Q: What does ML-r²SCAN shifted to the HSE06 gap give for lithium radium neptunium fluoride (Li2RaNpF8) (C2)?
A: The refractive index at 589 nm is 1.5.